| Formula | Space group | Method | Least unscreened plasma energy over polarisations [eV] |
|---|---|---|---|
| Au2PdZn9 | P4/mmm | ML-DFT (r2SCAN) | 8.04 |
| orthorhombic La3Ni4S4 | #71 | ML-DFT (r2SCAN) | 1.35 |
| Sc2CrZn2 | Cmcm | ML-DFT (r2SCAN) | 1.80 |
| triclinic LaScIr2As2O2 | #2 | ML-DFT (r2SCAN) | 0.59 |